Surrogate-model predictions for real and hypothetical materials (not calculations)

formula; space group; system; functional; close anti-site pair energy [eV]
orthorhombic AgCd2AlS4; No. 31; paired Ag-on-Cd and Cd-on-Ag antisites, charge: 0; ML-r²SCAN; 0.36